| formula | space group | method | electron band mass [m_e] |
|---|---|---|---|
| Si3H10C3O3 | P1 | ML-r2SCAN+rVV10 | 1.09 |
| KAs4O6(N3) | P6/mmm, #191 | ML-r²SCAN | 0.70 |
| Mg3ZnO2(NO3)(OH)3 | P2_1, #4 | ML-r2SCAN+rVV10 | 10.8 |
| Na3Pa2NpN6 | C2/m, #12 | ML-r²SCAN | 10.3 |
| MnH34C31N2O11 | P-1, #2 | ML-r2SCAN+rVV10 | 6.1 |
| C7H8O4 | P2_1/c, #14 | ML-r²SCAN | 6.5 |
| Cs2HgTe2 | Pbam, #55 | ML-r2SCAN+rVV10 | 0.63 |
| YAu2(SO4)4 | C2/m, #12 | ML-r²SCAN | 7.8 |
| ordered GeTe0.75Se0.25 | P2/c, #13 | ML-r2SCAN+rVV10 | 0.162 |
| Ag3TaS4 | P42/mnm | ML-r²SCAN | 1.16 |
| Na2Tl2SnCl6 | C2/c | ML-r2SCAN+rVV10 | 0.65 |
| RbTb2Li3Te5 | P2_1, #4 | ML-r2SCAN+rVV10 | 0.67 |
| Ba3H8CCl2 | P-1, #2 | ML-r²SCAN | 1.02 |
| Zr9VO20 | P1 | ML-r2SCAN+U | 24.1 |
| NiZnOSe | Pnma, #62 | ML-r²SCAN | 1.96 |
| Ra3VO5 | P4/ncc, #130 | ML-r2SCAN+U | 4.4 |